Estimated by a model fitted to DFT

Within surrogate HSE06, the interstitial Pd atom in the +2 charge state in polar orthorhombic HfO2 is found to have a migration energy of 2.34 eV. Within ML-predicted HSE06, Te substituting for Si with one N atom in an interstitial position as its nearest neighbour in 4H-SiC (P63mc) is found to have a binding energy of the complex formed via Te_Si(0) + N_i(-1) → Te_Si–N_i(-1) of 0.69 eV.